# Output of a DFT surrogate for possibly hypothetical materials (not first-principles results)

Task: estimate the ML-r2SCAN with HSE06 band edges result for interstitial In in GaInP2 (R3m) (remark: further charges may be stable).
Answer: charge-state transition level (0/+1) referenced to the VBM 1.55 eV

Q: What does ML-r2SCAN+rVV10 with HSE06 band edges give for As_Si in Sr3SiO (Pnma) (remark: further charges may be stable)?
A: The charge-state transition level (0/+1) referenced to the VBM is 0.71 eV.